Machine-learning estimates, not calculations

Calculations on interstitial Cl next to interstitial Mn in hexagonal La2O3 (P-3m1) with surrogate HSE06 (remark: shallow levels aren't counted) yield a +4/+3 level, VBM-referenced of 1.92 eV.
With surrogate HSE06, we obtain for a Na interstitial beside Te substituting for O in rutile TiO2 (remark: shallow levels aren't counted) a thermodynamic +3/+1 level above the valence band of 1.4 eV.
Calculations on S on N's site next to interstitial Fe in wurtzite GaN (P63mc) with ML-HSE06 (remark: shallow levels aren't counted) yield an energy of the +2/+1 transition above the valence band top of 1.95 eV.
With ML-HSE06, we obtain for C on B's site next to Ca on B's site in bulk hexagonal BN (remark: shallow levels aren't counted) a +2/+1 ionization level above the VBM of 0.23 eV.
With surrogate HSE06, we obtain for interstitial Na immediately neighbouring the Si vacancy in α-quartz SiO2 (P3221) (remark: shallow levels aren't counted) a E(+1/0) − E_VBM of 2.14 eV.
Calculations on the Be_In-F_i complex in bixbyite In2O3 (Ia-3) with ML-HSE06 (remark: shallow levels aren't counted) yield a -1/-2 charge-state transition energy above the VBM of 1.95 eV.
Calculations on nitrogen replacing a sulfur atom paired with a tin atom occupying a molybdenum site in bulk 2H-MoS2 with surrogate HSE06 (remark: shallow levels aren't counted) yield an energy of the -1/-2 transition above the valence band top of 0.95 eV.
With surrogate HSE06, we obtain for the B_In-V_O pair in InGaZnO4 (P2/m) (an ordered alloy) (remark: shallow levels aren't counted) a transition level above valence band (+2/0) of 2.89 eV.
With ML-HSE, we obtain for the vanadium interstitial neighboring C on a lattice site in c-silicon (remark: shallow levels aren't counted) a (+2/+1) double donor level above the valence band of 0.32 eV.
With estimated HSE06, we obtain for Li at a Sc site paired with Si on the O site in bixbyite Sc2O3 (remark: shallow levels aren't counted) a 0/-2 level, VBM-referenced of 3.88 eV.
With estimated HSE06, we obtain for Mn on Mg's site next to Mn on Mg's site in rock-salt MgO (remark: shallow levels aren't counted) a transition level for +1/0 relative to the VBM of 2.51 eV.
With ML-HSE06, we obtain for a W_Zr substitution beside I in place of one O atom in monoclinic ZrO2 (remark: shallow levels aren't counted) a ε(+1/0) referenced to the valence band edge of 4.27 eV.